Predictions of a model fitted to DFT for real and hypothetical materials (not simulated directly)

ML-r²SCAN run on YNbN2 in R3m finished: isotopically pure average lattice thermal conductivity at room temperature (r2SCAN, BTE) = 65 W m⁻¹ K⁻¹
ML-r²SCAN+rVV10 run on AlGaN₂(010) [wurtzite (10-10)] deposited on La₂SiO₅(010) (remark: this method failed a lab check) finished: W_sep = 1.35 J/m²
ML-r²SCAN+rVV10 with HSE06 band edges run on P-6m2 MoP(10-10) on Pa-3 SrN2O6(100) (remark: this method failed a lab check) finished: electron injection barrier = 1.38 eV
ML-r²SCAN run on Zn4SeTe3 in R3m finished: estimated energy band gap = 1.35 eV
ML-r²SCAN run on Y₄Mn₂Rh in R-3m, no. 166 finished: free-carrier plasma frequency = 1.99 eV
ML-r²SCAN run on KNa₂InF₆ in R3, no. 146 (remark: without LO-TO splitting) finished: maximum zone-center phonon frequency (no LO-TO splitting) = 474 cm-1
ML-RPBE run on Ca2Hf2O7 in Fd-3m, (100) surface finished: adsorption energy of atomic chlorine at the GGA-RPBE level = -0.82 eV
ML-r²SCAN run on Ra₂ZnTeO₆ in Fm-3m, no. 225 finished: average linear thermal expansion coefficient at room temperature = 13.0 10⁻⁶/K